| formula | space group | method | remark | result |
|---|---|---|---|---|
| K2MgSnOSeS2 | Cc, No. 9 | ML-r²SCANh | without LO-TO splitting | highest-frequency Γ mode without LO–TO splitting 637 cm⁻¹ |
| BeScAlTiO6 | P212121, No. 19 | ML-r2SCAN | - | static dielectric constant ε0 18.6 |
| BL NiPS3 | - | ML-r²SCAN+rVV10 | this method failed a lab check | interfacial work of separation 0.276 J m⁻² |
| Re2OBr12 | P21/m, No. 11 | ML-r²SCAN+rVV10 | - | ΔHf -0.42 eV/atom |
| Ti3Ga contact to c-BN(110) | - | ML-r²SCAN with HSE06 band edges | this method failed a lab check | n-SBH 3.33 eV |
| ZnRhF6 | P312, No. 149 | ML-r2SCAN | without LO-TO splitting | highest-frequency Γ mode without LO–TO splitting 617 cm⁻¹ |
| Ca2MgI6 | P-31m, No. 162 | ML-r²SCAN+rVV10 | - | ΔHf -1.63 eV/atom |
| Cu3Ta on amorphous HfO2 | - | ML-r2SCAN | a learned potential made the glass; this method failed a lab check | effective gate work function φm,eff 3.92 eV |